# Values estimated by a neural network for real and hypothetical materials (not first-principles results)

Within ML-DFT (r2SCAN), rhombohedral Al4Co5Mn(10-14) surface (space group R-3m, no. 166) is found to have an energy of adsorption of NH3 (r²SCAN meta-GGA) of -1.02 eV. rhombohedral C3Pd2V4(01-18) surface (space group R-3m, no. 166) was studied in an ML model of the study of adsorption in HSE06 (starting from r2SCAN's structures), where its E_ads(H) from HSE06 equals -0.84 eV. Within ML-RPBE, cubic Fe3W(2 1 0) surface (space group Pm-3m, no. 221) is found to have an E_ads(Cl) from RPBE of -1.69 eV. Within ML-RPBE, orthorhombic LaPdSn2(0 0 1) surface (space group Cmcm, no. 63) is found to have an E_ads(H) from RPBE of 0.04 eV. hexagonal La2SSb(10-10) surface (space group P63/mmc, no. 194) was studied in ML-RPBE, where its RPBE adsorption energy of CH3 equals 0.37 eV. Within an ML model of the study of adsorption in HSE06 (starting from r2SCAN+rVV10's structures), tetragonal FeP2RuY(1 0 0) surface (space group I-4m2, no. 119) is found to have an E_ads(O) from HSE06 of -1.33 eV. Within ML-RPBE, orthorhombic Cu5Ir7(2 0 1) surface (space group Cmmm, no. 65) is found to have an E_ads(N) from RPBE of -0.18 eV. monoclinic BiKS2(0 1 0) surface (space group C2/c, no. 15) was studied in ML-BEEF-vdW, on RPBE's structures, where its N adsorption energy (BEEF-vdW) equals 2.08 eV.